Properties predicted by machine learning for possibly hypothetical materials.

[ML-DFT (r2SCAN)] V2NiSe6 (space group C2/m, #12), V and Ni on each other's sites, charge: 0: E_f (close antisite pair) = 1.2 eV
[ML-r2SCAN with HSE06 band edges] Rb2GeW2Se5S (space group P64, #172), germanium vacancy defect (Vac_Ge), under the most favorable growth conditions for the defect (remark: further charges may be stable): formation energy (EF = Eg/2) = 1.6 eV
[ML-DFT (r2SCAN)] crystalline Mo3HfN4 on amorphous Al2O3 (remark: a learned potential made the glass; this method failed a lab check): WF_eff = 3.5 eV
[ML-r2SCAN+rVV10] DyEu7Cs8S16 (space group P63/mmc, #194) (remark: 4f levels left out): predicted energy gap = 0.0 eV